Formula, Symmetry, Functional, Enthalpy of formation [eV atom⁻¹]
AgPdAuO₄, P2/m, ML-r²SCAN, -0.28
Hf₂₈C₃N₈O, P1̄, ML-r²SCAN, -1.10